| Compound | Symmetry | Case | Theory | Remark | Result |
|---|---|---|---|---|---|
| In0.25Al0.75As0.625Sb0.375/Al0.5Ga0.5As0.5Sb0.5 interface on GaP0.0625Sb0.9375(001) | - | - | ML-HSE06 + spin-orbit coupling | this method failed a lab check | valence-band offset (first layer minus the second layer) -0.19 eV |
| InAs/In0.0625Al0.9375As0.1875Sb0.8125 interface on In0.125Al0.875Sb(001) | - | - | ML-HSE06 + spin-orbit coupling | this method failed a lab check | conduction-band offset (second layer minus the first layer) 1.32 eV |
| monoclinic Tc2CN3 | No. 4 | - | ML-r²SCAN | - | K_0 313 GPa |
| orthorhombic KAlTeSe | No. 69 | - | ML-r2SCAN+rVV10, with PBEsol+U's ε∞ | - | static relative permittivity 8.8 |
| Hf0.82Mg0.18O1.82 glass | - | - | ML-r2SCAN with HSE06's shift | a learned potential made the glass; this method failed a lab check | estimated Tauc optical gap 5.54 eV |
| LaYTl2Se3S3 | Cc | - | ML-HSE06 | - | estimated E_g 1.60 eV |
| hexagonal Na3Co7O14 | No. 194 | - | ML-HSE06 | - | optical dielectric constant 5.46 |
| rhombohedral FrTa21InO8 | No. 167 | - | ML-r²SCAN | - | shear modulus of elasticity 56 GPa |
| TiB2 on AlSb(110) | - | - | ML-r²SCAN | - | interfacial energy γ 2.03 J/m^2 |
| Ge0.93Al0.07O1.965 glass | - | - | ML-r²SCAN | a learned potential made the glass | formation energy -2.16 eV atom⁻¹ |
| tetragonal ordered Mg0.2Zn0.4Cd0.4Te | No. 119 | (1110) facet, from the bulk band edges | ML-HSE06 | - | ionization potential 5.75 eV |
| tetragonal Ag2BeSiS4 | No. 82 | Ag vacancy, at the defect's most favorable μ limit | ML-r2SCAN with HSE06 band edges | further charges may be stable | E_form (E_F at midgap) -0.34 eV |
| AlP0.125Sb0.875/AlP0.0625Sb0.9375 interface on Al0.875Ga0.125Sb(001) | - | - | ML-HSE06 + spin-orbit coupling | this method failed a lab check | valence-band offset (first layer minus the second layer) 0.00 eV |
| rhombohedral ordered AlSb0.5P0.5 | No. 160 | - | ML-HSE06 | - | optical dielectric constant 8.7 |
| HfO2(111) (P2_1/c) covered by CuAl(001) (C2/m) | - | - | ML-r2SCAN+rVV10 with HSE06 band edges | this method failed a lab check | Φ_Bn 1.21 eV |
| hexagonal Zr8Sc11Cu2As15 | No. 187 | (20-21) facet | ML-r²SCAN | - | surface energy σ 1.30 J/m^2 |
| Al0.125Ga0.875P/AlAs0.125P0.875 interface on GaAs(001) | - | - | ML-HSE06 + spin-orbit coupling | this method failed a lab check | valence-band offset (first layer minus the second layer) 0.49 eV |
| YbYZn2Cu2As4 | P-1 | (010) surface | ML-r2SCAN+rVV10 | - | ionization potential 4.24 eV |
| bilayer Ta2S | - | - | ML-r2SCAN+rVV10 | this method failed a lab check | work of adhesion (W_ad) 0.622 J/m^2 |
| monoclinic Ru15Zn2Al | No. 12 | (11-1) facet | ML-r²SCAN | - | workfunction 4.56 eV |
| cubic BaBi2Se4 | No. 227 | - | ML-r2SCAN+rVV10 | - | estimated E_g 1.62 eV |
| monoclinic Y3Al2V2Sb3S14 | No. 5 | (101) facet, from the bulk band edges | ML-HSE06 | - | ionization potential 5.82 eV |
| Mo2B on Si(111), with segregated Zr | - | - | ML-r²SCAN | - | interfacial energy γ 0.77 J/m^2 |
| BaO(100) (Fm-3m) covered by NiTe2(0001) (P-3m1) | - | - | ML-r2SCAN+rVV10 with HSE06 band edges | this method failed a lab check | Φ_Bn 2.36 eV |
| rhombohedral SrHg2SeO6 | No. 148 | - | ML-r²SCAN | - | hole effective mass m_p* 3.08 m_0 |
| tetragonal Cs2LiScAs2 | No. 115 | Cs vacancy | ML-r2SCAN+rVV10 with HSE06 band edges | further charges may be stable | (0/-) CTL above the VBM 0.13 eV |
| orthorhombic SrCu2Al5 | No. 71 | (001) facet | ML-r²SCAN | - | surface energy σ 1.21 J/m^2 |
| orthorhombic K2Te3 | No. 41 | - | ML-r²SCAN | - | r2SCAN high-frequency relative permittivity 8.5 |
| tetragonal SrAgSF | No. 129 | (100) facet, from the bulk band edges | ML-r2SCAN+rVV10 | - | ionization potential 4.50 eV |
| LaSb5O12(10-14) (R-3m)/Ca3SnO(110) (Pm-3m) interface | - | - | ML-r2SCAN+rVV10 with HSE06 band edges | - | valence-band offset (film minus the substrate) -4.10 eV |
| orthorhombic KTiTaO5 | No. 62 | - | ML-r²SCAN | - | shear modulus of elasticity 41.6 GPa |
| triclinic CoMo2Se4 | No. 2 | Co vacancy | ML-HSE06 | further charges may be stable | (0/-) CTL above the VBM 0.20 eV |